Output of a DFT surrogate for possibly hypothetical materials (not first-principles results):

Task: estimate the ML-HSE result for actinium gallium nitride (Ac3Ga2N5) [P2_1/c, monoclinic].
Answer: predicted Eg 2.4 eV

Q: What does ML-HSE give for lithium hafnium tungsten oxide (Li2HfWO6) [P2_1, monoclinic]?
A: The predicted Eg is 4.7 eV.

Task: estimate the ML-r²SCAN result for the a-SiO2/samarium oxide/a-HfO2 heterostructure with an interlayer cation sheet density of 10.9×10¹⁴ cm⁻² (remark: a learned potential made the glass; this method failed a lab check; the HfO2 is largely crystalline).
Answer: ΔVT -0.49 V

Task: estimate the ML-r²SCAN result for intermetallic Ca4Ga12CoIr7 [Ima2, orthorhombic].
Answer: predicted Eg 0.0 eV

Task: estimate the ML-r²SCAN result for lanthanum bismuth sulfide (La4BiS3) [Cmmm, orthorhombic].
Answer: unscreened plasma frequency 3.1 eV

Task: estimate the ML-r2SCAN+rVV10 with HSE06 band edges result for a Cr-for-Ge substitution in Ag2CdGeTe3Se [Cm, monoclinic] (in the growth environment that most promotes this defect) (remark: further charges may be stable).
Answer: E_form (EF at midgap) 1.5 eV

Task: estimate the ML-r²SCAN result for dilute-limit Sc incorporation in iridium (Ir) [Fm-3m, cubic].
Answer: solution energy relative to the elemental solute -2.4 eV

Q: What does ML-r²SCAN give for SnGeSi2 [I-42d]?
A: The low-frequency dielectric constant is 14.

Task: estimate the ML-r²SCAN result for the Si–C exchange defect in Sc4SiC2Bi [P-6m2, hexagonal] (charge: 0).
Answer: swap energy ΔE_swap for two nearby atoms 2.1 eV

Task: estimate the ML-r2SCAN+rVV10 with HSE06 band edges result for monolayer InSe contacted by Td-MoTe2 (remark: this method failed a lab check).
Answer: Ec − EF at the interface 0.7 eV

Task: estimate the ML-HSE result for cesium bismuth oxide (Cs4Bi2O5) [C2/m, monoclinic].
Answer: predicted Eg 3.6 eV

Q: What does ML-RPBE give for the (101) surface of La2TeO6 [P212121]?
A: The DFT-RPBE adsorption energy E_ads of N is 2.0 eV.

Q: What does ML-r2SCAN+rVV10 give for In52Se48 glass (remark: a learned potential made the glass)?
A: The density is 5.9 g cm⁻³.

Task: estimate the ML-r²SCAN result for Zn3SiPdSeO9 (01-15) [R3, rhombohedral].
Answer: ionization potential (IP) 6.1 eV

Task: estimate the ML-HSE result for a neutral vacant O site in aluminum vanadium oxide (Al2V2O7) [C2/m, monoclinic] (O-rich chemical potentials).
Answer: formation energy E_f 4.0 eV

Q: What does ML-r2SCAN+U give for TlLa(SiSe3)2 [C2/c]?
A: The average electron effective mass is 1.5 m_0.